Calculated results with some random noise added

approximate hybrid DFT (HSE06) predicts that a pair made of a carbon dopant on an oxygen site and a carbon dopant on an oxygen site in m-HfO2 (remark: a level of C_O–C_O may be missing) has a (0/-1) defect level above the top of the valence band of 4.62 eV.
approximate hybrid DFT (HSE06) gives B on C's site next to interstitial H in 4H-SiC (space group P63mc) a binding energy Eb (neutral pair from neutral constituents, positive if bound) of 3.37 eV.
approximate hybrid DFT (HSE06) predicts that a pair made of a scandium dopant on a hafnium site and an yttrium dopant on a hafnium site in ordered Hf0.5Zr0.5O2 (space group Pc, no. 7) (an ordered alloy) has a binding energy Eb (neutral pair from neutral constituents, positive if bound) of 0.99 eV.
approximate hybrid DFT (HSE06) predicts that a pair made of an yttrium dopant on an aluminum site and a zinc dopant on an aluminum site in α-Al2O3 (space group R-3c, no. 167) has a (+1/0) defect level above the top of the valence band of 0.16 eV.